* tetragonal TaAs(001) contact to rock-salt MgO(100): ML-r2SCAN+rVV10 with HSE06 band edges (remark: this method failed a lab check) electron barrier 2.09 eV
* K8Ga9Pb3O10 in C2/m, #12: ML-r²SCAN bulk modulus 36.9 GPa